Calculated results with some random noise added

## HfSiO4 (hafnium(IV) silicate) (I41/amd), interstitial nickel (Ni_i) diffusion, zircon-type, doubly positive, unpaired electrons: 2
approximate r2SCAN meta-GGA results
migration energy barrier along the [0 0 1] direction: 0.7 eV